Formula & Method & Remark & Mass density (ρ) [g/cm3] \\
\hline
a-In0.71Ga0.15Zn0.09Al0.05O1.455 & ML-r2SCAN+rVV10 & a learned potential made the glass & 6.43 \\
a-In0.51Hf0.37Al0.12O1.685 & ML-r2SCAN+rVV10 & a learned potential made the glass & 7.52 \\
a-Ag0.42Sb0.58 & ML-r2SCAN+rVV10 & a learned potential made the glass & 7.66 \\
a-HfYOxNy (Hf:Y = 61:39, O:N = 89:11) & ML-r2SCAN+rVV10 & a learned potential made the glass & 7.88 \\
amorphous Ta68Ti24Y8 oxide & ML-r2SCAN+rVV10 & a learned potential made the glass & 6.77 \\
Fe0.92Al0.08 metallic glass & ML-DFT-r2SCAN & a learned potential made the glass & 7.26 \\
a-SiBOxNy (Si:B = 61:39, O:N = 35:65) & ML-r2SCAN+rVV10 & a learned potential made the glass & 2.54 \\
Sn0.7Ag0.06Ge0.24 metallic glass & ML-r2SCAN+rVV10 & a learned potential made the glass & 6.14 \\
a-Ga0.27Te0.54Se0.19 & ML-r2SCAN+rVV10 & a learned potential made the glass & 5.25 \\
a-Cu0.5B0.34P0.16 & ML-DFT-r2SCAN & a learned potential made the glass & 6.05 \\
amorphous Sb37Ge6Te57 & ML-r2SCAN+rVV10 & a learned potential made the glass & 5.81 \\
a-La0.4Ta0.34Hf0.26O1.97 & ML-r2SCAN+rVV10 & a learned potential made the glass & 7.66 \\
Zr0.72Cu0.13Ti0.12Ta0.03 metallic glass & ML-DFT-r2SCAN & a learned potential made the glass & 6.76 \\
amorphous Si62Y38 oxynitride with 24% N & ML-r2SCAN+rVV10 & a learned potential made the glass & 3.73 \\
a-Si0.24Te0.06S0.7 & ML-r2SCAN+rVV10 & a learned potential made the glass & 2.22 \\
a-Ta0.74Y0.17Ti0.06Si0.03O2.285 & ML-r2SCAN+rVV10 & a learned potential made the glass & 7.03 \\
amorphous Ag15Te66Se19 & ML-r2SCAN+rVV10 & a learned potential made the glass & 6.17 \\
Sc0.84W0.16 metallic glass & ML-DFT-r2SCAN & a learned potential made the glass & 4.97 \\
a-Zr0.95Sc0.05O1.975 & ML-r2SCAN+rVV10 & a learned potential made the glass & 5.46 \\
Zn-Si-Sn-Al-O glass (cation ratio Zn:Si:Sn:Al = 49:33:11:7) & ML-r2SCAN+rVV10 & a learned potential made the glass & 4.31 \\
Al-Zn-Ga-O glass (cation ratio Al:Zn:Ga = 63:24:13) & ML-r2SCAN+rVV10 & a learned potential made the glass & 3.87 \\
a-Hf0.69Ti0.27Ta0.04O2.02 & ML-r2SCAN+rVV10 & a learned potential made the glass & 8.07 \\
a-Zr0.93La0.07O1.965 & ML-r2SCAN+rVV10 & a learned potential made the glass & 5.58 \\
Ti0.67Ta0.21P0.12 metallic glass & ML-DFT-r2SCAN & a learned potential made the glass & 7.30 \\